Estimated by a model fitted to DFT

- hexagonal SrAgP(10-12) deposited on grossite CaAl4O7(100): estimated r²SCAN+rVV10 work of separation 1.1 J/m²
- P63/mmc Nb2GaC(0001) on Pm-3m ScPt3(111): estimated r²SCAN+rVV10 work of separation 4.7 J/m²
- P63/mmc Ti3Al(10-10) on P4/mmm NbIr(101): estimated r²SCAN+rVV10 work of separation 5 J/m²
- cubic Cu3Au(100) deposited on trigonal BaMg2P2(0001): estimated r²SCAN+rVV10 (remark: this method failed a lab check: work of separation) work of separation 1.7 J/m²
- cubic LaPd3(110) deposited on orthorhombic SrZrO3(001): estimated r²SCAN+rVV10 (remark: this method failed a lab check: work of separation) work of separation 1.9 J/m²
- orthorhombic Co2Si(001) deposited on tetragonal ZrSiS(001): estimated r²SCAN+rVV10 work of separation 1.5 J/m²
- R-3c Ga2O3(10-11) on Fm-3m LaP(100): estimated r²SCAN+rVV10 work of separation 1.4 J/m²
- film of Tl(0001) on Mo2N(001) (anti-anatase structure): estimated r²SCAN+rVV10 (remark: this method has passed no lab check, and failed one on pairs that react) work of separation 1.6 J/m²
- orthorhombic Cu2GeTe3(121) deposited on orthorhombic SiS2(100): estimated r²SCAN+rVV10 (remark: this method failed a lab check: work of separation) work of separation 0.2 J/m²
- film of Li(110) on Ga2O3(0001) (corundum structure): estimated r²SCAN+rVV10 (remark: this method failed a lab check: a work of adhesion's change between two substrates) work of separation 2.6 J/m²
- orthorhombic Nb2C(100) deposited on rhombohedral Ga2O3(10-11): estimated r²SCAN+rVV10 (remark: this method failed a lab check: work of separation) work of separation 3.1 J/m²
- P42/mnm V8N(110) on Fm-3m GeTe(100): estimated r²SCAN+rVV10 (remark: this method failed a lab check: work of separation) work of separation 3.5 J/m²